ML-r2SCAN+rVV10 predicts that a-Hf0.42Al0.3Si0.28O1.345N0.336 (remark: a learned potential made the glass) has a formation energy of -2.9 eV/atom.

ML-r2SCAN meta-GGA predicts that the tetragonal La2YCu2(210) surface (P4/mbm, no. 127) has a work function of 3.0 eV.

ML-r2SCAN meta-GGA gives La2YAg3 (P4/mmm) a plasma frequency of 4.5 eV.

ML-r2SCAN with hybrid band edges gives the InGaSb2/a-BeMgO2 interface (remark: a learned potential made the glass; this method failed a lab check) an electron barrier of 3.3 eV.